Compound, Theory, Remark, Predicted Tauc gap [eV]
amorphous La58Sr42 oxide, ML-r²SCAN with HSE06's shift, a learned potential made the glass; this method failed a lab check, 4.4
amorphous Ge₂₄Se₆₈Te₈, ML-r²SCAN with HSE06's shift, a learned potential made the glass; this method failed a lab check, 1.6
amorphous Si₂₅Se₆₂S₁₃, ML-r²SCAN with HSE06's shift, a learned potential made the glass; this method failed a lab check, 2.2
amorphous As₇₁Te₂₉, ML-r²SCAN with HSE06's shift, a learned potential made the glass; this method failed a lab check, 0.7
amorphous Ge₂₅As₃₁Te₄₄, ML-r²SCAN with HSE06's shift, a learned potential made the glass; this method failed a lab check, 0.6
amorphous Al70Hf26Ti4 oxide, ML-r²SCAN with HSE06's shift, a learned potential made the glass; this method failed a lab check, 4.5
amorphous Ag48W19In17La16 oxide, ML-r²SCAN with HSE06's shift, a learned potential made the glass; this method failed a lab check, 3.0
amorphous Ta₂₉Ga₁₃Te₅₈, ML-r²SCAN with HSE06's shift, a learned potential made the glass; this method failed a lab check, 1.4
amorphous Si₂₉La₂₀Sb₁₈Se₃₃, ML-r²SCAN with HSE06's shift, a learned potential made the glass; this method failed a lab check, 1.4
amorphous Hf62Zr25Ti13 oxide, ML-r²SCAN with HSE06's shift, a learned potential made the glass; this method failed a lab check, 4.4
amorphous S67Ge13Al10B10 oxide, ML-r²SCAN with HSE06's shift, a learned potential made the glass; this method failed a lab check, 5.9
amorphous 55TiO₂–24HfO₂–21ZrO₂ (mol%), ML-r²SCAN with HSE06's shift, a learned potential made the glass; this method failed a lab check, 4.2